Machine-learning estimates, not calculations

| Compound | Symmetry | Case | Theory | Result |
|---|---|---|---|---|
| rhombohedral perovskite LaAlO<sub>3</sub> | - | Na–Ca complex (Na<sub>La</sub>–Ca<sub>La</sub>) | surrogate HSE06 | binding energy (positive if they attract) (Ca_La(0) + Na_La(+1) → Ca_La–Na_La(+1)) 0.65 eV |
| α-SnO | P4/nmm | Ti on Sn's site next to interstitial Li | surrogate HSE06 | binding energy (positive if they attract) (Ti_Sn(0) + Li_i(+1) → Ti_Sn–Li_i(+1)) 0.04 eV |
| zinc-blende Si<sub>0.5</sub>Ge<sub>0.5</sub> | F-43m, #216 | O–Be complex (O<sub>i</sub>–Be<sub>i</sub>), ordered alloy phase | ML-estimated HSE06 | binding energy (positive if they attract) (Be_i(0) + O_i(0) → Be_i–O_i(0)) 0.57 eV |
| wurtzite BeO | - | migration of the W interstitial, +2 charge state | ML-HSE06 | migration barrier 2.43 eV |